Calculated results with some random noise added

4H-SiC (P6<sub>3</sub>mc, hexagonal), (F<sub>i</sub> + C<sub>i</sub>) complex / approximate HSE06 / transition level above valence band (-2/-3): 3.09 eV
gallium phosphide GaP, (S<sub>P</sub> + Cd<sub>Ga</sub>) complex / approximate HSE06 / binding energy (positive if they attract) (between neutral defects): 2.83 eV
beta-Ga<sub>2</sub>O<sub>3</sub>, (C<sub>O</sub> + Be<sub>Ga</sub>) complex / approximate HSE06 (remark: Be_Ga–C_O(+5) has rearranged away from the named sites; Be_Ga–C_O(+5) may not be converged; C_O(+5) may not be converged) / binding energy (positive if they attract) (Fermi level at the host's own trapped hole's level): 4.1 eV
monoclinic HfO2 (P21/c), C on O's site next to In on Hf's site / approximate HSE06 / binding energy (positive if they attract) (C_O(-2) + In_Hf(-1) → C_O–In_Hf(-3)): -0.3 eV
monoclinic ZrO2 (P21/c), Ca on Zr's site next to Nb on Zr's site / approximate HSE06 / binding energy (positive if they attract) (Ca_Zr(-2) + Nb_Zr(+1) → Ca_Zr–Nb_Zr(-1)): 0.9 eV
ordered Hf<sub>0.5</sub>Zr<sub>0.5</sub>O<sub>2</sub> (Pc, monoclinic), (Si<sub>Hf</sub> + Ga<sub>Hf</sub>) complex, alloy in an ordered configuration / approximate HSE06 (remark: the host may rearrange around Ga_Hf–Si_Hf(+1)) / binding energy (positive if they attract) (Ga_Hf(0) + Si_Hf(+1) → Ga_Hf–Si_Hf(+1)): 0.12 eV
zinc blende Si<sub>0.5</sub>Ge<sub>0.5</sub>, (Va<sub>Si</sub> + Sb<sub>Si</sub>) complex, alloy in an ordered configuration / approximate HSE06 (remark: Sb_Si–v_Si(-1) can rearrange into a lower defect; Sb_Si–v_Si(-2) can rearrange into a lower defect; Sb_Si–v_Si can rearrange into a lower defect) / transition level above valence band (-1/-2): 1.1 eV
alpha-quartz GeO<sub>2</sub>, (Y<sub>Ge</sub> + P<sub>Ge</sub>) complex / approximate HSE06 (remark: Y_Ge can rearrange into a lower defect) / binding energy (positive if they attract) (Fermi level at mid-gap): 1.26 eV
ordered zinc blende In<sub>0.5</sub>Ga<sub>0.5</sub>As, platinum interstitial migration, 1+ charge state, unpaired electrons: 1 / approximate HSE06 (remark: The search reached its limit of time before it had tried every likely hop, so a lower path is likelier than usual) / migration barrier (at least along [1 -1 0]): 0.76 eV
bulk 2H-MoS<sub>2</sub>, hydrogen interstitial migration, 1+ charge state / approximate r2SCAN / migration barrier (within the (0 0 1) plane): 0.22 eV
Si2N2O (Cmc21), C on N's site next to P on Si's site / approximate HSE06 / binding energy (positive if they attract) (between neutral defects): 3.9 eV
diamond cubic Si (Fd-3m), Ge on Si's site next to Se on Si's site / approximate HSE06 / binding energy (positive if they attract) (Ge_Si(0) + Se_Si(+2) → Ge_Si–Se_Si(+2)): 0.25 eV
gallium nitride GaN, (Mn<sub>Ga</sub> + In<sub>Ga</sub>) complex / approximate HSE06 / binding energy (positive if they attract) (In_Ga(0) + Mn_Ga(+1) → In_Ga–Mn_Ga(+1)): 0.63 eV
MgO (Fm-3m), Al on Mg's site next to B on Mg's site / approximate HSE06 (remark: Al_Mg–B_Mg(-1) has rearranged away from the named sites; Al_Mg–B_Mg can rearrange into a lower defect; some electrons of B_Mg(-2) may be the host's own) / binding energy (positive if they attract) (Al_Mg(+1) + B_Mg(-2) → Al_Mg–B_Mg(-1)): 1.55 eV
2H-WSe<sub>2</sub>, (Va<sub>W</sub> + Cl<sub>Se</sub>) complex / approximate HSE06 / transition level above valence band (-1/-2): 0.96 eV
hexagonal La<sub>2</sub>O<sub>3</sub> (P-3m1, trigonal), (Va<sub>O</sub> + Al<sub>La</sub>) complex / approximate HSE06 / transition level above valence band (0/-1): 4.71 eV
wurtzite AlN (P63mc), O on N's site next to Ti on Al's site / approximate HSE06 / binding energy (positive if they attract) (O_N(+1) + Ti_Al(-1) → O_N–Ti_Al(0)): 0.66 eV
InP (F-43m), Sn migration by the interstitial mechanism, zinc-blende, charge 0 / approximate r2SCAN / migration barrier (in all three dimensions): 0.81 eV
ZnTe (F-43m), Cl on Te's site / approximate HSE06 (remark: the host may rearrange around Cl_Te(-1)) / transition level above valence band (+1/-1): 2.01 eV
bixbyite In<sub>2</sub>O<sub>3</sub> (Ia-3, cubic), (N<sub>O</sub> + F<sub>O</sub>) complex / approximate HSE06 / binding energy (positive if they attract) (between neutral defects): 1.43 eV
zircon (ZrSiO<sub>4</sub>), (Va<sub>O</sub> + F<sub>O</sub>) complex / approximate HSE06 / transition level above valence band (+1/-1): 5.59 eV
cubic Y<sub>2</sub>O<sub>3</sub> (Ia-3, cubic), (Va<sub>Y</sub> + Va<sub>O</sub>) complex / approximate HSE06 (remark: the host may rearrange around v_O–v_Y(+2)) / transition level above valence band (+2/-1): 1.17 eV
zinc-blende GaAs (F-43m), O on As's site next to a vacancy of As / approximate HSE06 (remark: O_As–v_As(-2) can rearrange into a lower defect; the host may rearrange around O_As–v_As(-2); O_As–v_As can rearrange into a lower defect; the host may rearrange around O_As(-1); v_As can rearrange into a lower defect) / binding energy (positive if they attract) (O_As(-1) + v_As(-1) → O_As–v_As(-2)): 0.98 eV
cubic diamond (C), (S<sub>C</sub> + As<sub>C</sub>) complex / approximate HSE06 (remark: As_C–S_C(0) has rearranged away from the named sites; the host may rearrange around As_C–S_C(0)) / binding energy (positive if they attract) (between neutral defects): 2.87 eV